These calculated values have been blurred a little, so none is exact.

What does approximate hybrid DFT (HSE06) give for the E_b (Fermi energy at the conduction band edge, positive if bound) of an As dopant on a Si site neighboring a C dopant on a Si site in zinc-blende Si0.5Ge0.5 (ordered alloy) (remark: As_Si–C_Si(+1) can rearrange into a lower defect; C_Si(0) can rearrange into a lower defect)? about 0.23 eV.
Next is a S dopant on an O site neighboring an interstitial Cu atom in baddeleyite-type HfO2 (remark: a level of S_O–Cu_i may be missing), where approximate hybrid DFT (HSE06) puts the E_b ((S(O)-Cu(i)) (q = +1) formed from S(O) (q = 0) + Cu(i) (q = +1), positive if bound) at 0.9 eV.
The E_b ((V(Ge)-F(i)) (q = -2) formed from V(Ge) (q = -1) + F(i) (q = -1), positive if bound) obtained with approximate hybrid DFT (HSE06) for a Ge vacancy neighboring an interstitial F atom in zinc-blende Si0.5Ge0.5 (F-43m, ordered alloy) (remark: v_Ge–F_i can rearrange into a lower defect; v_Ge(-1) can rearrange into a lower defect; F_i can rearrange into a lower defect) is about 2.3 eV.
Within the approximate PBE0 approximation, the E_b ((Si(Al)-Si(Al)) (q = 0) formed from Si(Al) (q = -1) + Si(Al) (q = +1), positive if bound) for Si on Al's site next to Si on Al's site in theta-Al2O3 (C2/m) takes the value 1.69 eV.
[approximate PBE0] The E_b ((Mg(Zn)-F(i)) (q = -1) formed from Mg(Zn) (q = 0) + F(i) (q = -1), positive if bound) for Mg on Zn's site next to interstitial F in InGaZnO4 (P2/m, an ordered alloy) (remark: Mg_Zn–F_i can rearrange into a lower defect; F_i can rearrange into a lower defect) is 0.07 eV.
The short answer is that the approximate hybrid DFT (HSE06) E_b (Fermi energy at the valence band edge, positive if bound) for Ga on Al's site next to interstitial Cu in α-Al2O3 (R-3c) is -0.05 eV.
In this work, the E_b ((Mg(Si)-F(i)) (q = +1) formed from Mg(Si) (q = 0) + F(i) (q = +1), positive if bound) for a Mg dopant on a Si site neighboring an interstitial F atom in 4H-SiC at the approximate DFT (r2SCAN) level is about 2.2 eV.
The approximate hybrid DFT (HSE06) result for the E_b ((V(Be)-V(Be)) (q = +1) formed from V(Be) (q = 0) + V(Be) (q = +1), positive if bound) of a Be vacancy neighboring a Be vacancy in wurtzite BeO (P6_3mc) (remark: v_Be–v_Be(+1) can rearrange into a lower defect; the host may rearrange around v_Be–v_Be(+1); v_Be–v_Be can rearrange into a lower defect) is about 0.7 eV.
